Surrogate-model predictions

We ran estimated HSE06 on the Lu_Hf-N_i complex in monoclinic HfO2 (P21/c) (remark: shallow levels aren't counted) and found that its transition level above valence band (0/-1) is 2.83 eV.